Properties predicted by machine learning for real and hypothetical materials:

Calculations on Ta₅WMo₄ (space group P4/mmm) with ML-r2SCAN yield a heat of formation of -0.17 eV/atom. With ML-r2SCAN, we obtain for the CaNd₅Mg₃ (101̄0) surface (space group P6₃/mcm) a work function of 3.20 eV. With ML-r²SCAN with HSE06 band edges, we obtain for Pb vacancy in Pb12O17 (space group I-42m) (remark: further charges may be stable) a (+/0) CTL above the VBM of 0.74 eV. With ML-r2SCAN, we obtain for BaSi₂Ag₂Pt (space group Cmm2) a heat of formation of -0.43 eV/atom.